This document contains no calculations or measurements, only machine-learned estimates of what each named method would give. Some random noise has been added.

If ML-predicted HSE is used for N on Si's site next to interstitial Na in zinc-blende SiGe (F-43m, an ordered alloy), the resulting binding energy Eb (neutral pair from neutral constituents, > 0 is attractive) is 1.2 eV.
Evaluating the interfacial segregation energy (energy at the preferred interface site, taking the semiconductor interior as zero) for substitutional phosphorus on the Si site at the NiAs (NiAs type)/SiGe(001) interface (remark: an idealized interface) with ML-predicted r²SCAN gives -1.2 eV.
When the nitrogen-on-Si substitution at the Si(110) face beneath a layer of GdSi (remark: an idealized interface) is treated with ML-predicted r²SCAN, the segregation energy is about -3.3 eV.
When NbSi2 (CrSi2 type) on SiGe(001) with an extra cobalt atom between lattice sites at the interface (remark: an idealized interface) is treated with ML-predicted r²SCAN, the bulk-to-interface segregation energy is about -3.1 eV.
The table lists the ML-predicted HSE complex binding energy (neutral pair from neutral constituents, isolated defects minus complex) for the Co-Hf pair (Co_i–Hf_i) in baddeleyite (zirconium(IV) oxide) as about 0.1 eV.
Result for the (Scᵢ–Si(Ga)) defect complex in wurtzite GaN (P6₃mc, hexagonal), ML-predicted HSE level, binding energy (positive if they attract) (between neutral defects): about -0.1 eV.
Applied to zinc on a host lattice site located at the Si(001)/Er5Si3 (Mn5Si3 type) boundary (remark: an idealized interface), ML-predicted r²SCAN gives the segregation energy (final minus initial energy as the dopant leaves the semiconductor interior for the best interface site) as -1.6 eV.
Using ML-predicted r²SCAN, we find that the impurity-modified work of separation for Ag(111) on Mo-terminated Mo3Si(001) with 7.7e14 atoms/cm² of magnesium between them (remark: not checked against measurements) is 1.96 J m⁻².
The segregation energy (minimum dopant energy over interface sites minus its energy within the semiconductor) for a single hydrogen interstitial at the interface that Si(001) forms with PtGe (MnP type) (remark: an idealized interface), according to ML-predicted r²SCAN, is -1.14 eV.
The work of adhesion (energy per area to part the interface into relaxed surfaces, leaving the impurity where the energy is lower) for Ta(110)/BaO-terminated BaTiO3(001) with 6.3 atoms/nm² of hydrogen between film and substrate (remark: this method failed a lab check: a work of adhesion's change between two substrates), according to ML-predicted r²SCAN+rVV10, is 0.9 J m⁻².
The ML-predicted HSE functional places the binding energy (separated minus paired, all defects neutral) for an added hafnium atom on top of the layer captured by the Mo vacancy in 1L-MoTe2 at 4.0 eV.
The table lists the ML-predicted HSE association energy for neutral pair from neutral constituents (energy cost of separating the pair) for a pair made of cerium-site gallium and an interstitial boron atom in ceria (CeO2) as 3.1 eV.
System: a Mg–Si defect pair (Mg_{Ge}–Si_{Ge}) in rutile GeO2; functional: ML-predicted HSE; binding energy of the complex (positive = bound) for neutral pair from neutral constituents: 0.8 eV.
As for Co(0001)/baddeleyite-type HfO2(111) with 14.4 atoms/nm² of fluorine between film and substrate (remark: this method failed a lab check: a work of adhesion's change between two substrates), the film-substrate work of separation (including relaxation, with the impurity remaining on the surface where it is more stable) with ML-predicted r²SCAN+rVV10 comes out at 0.6 J m⁻².
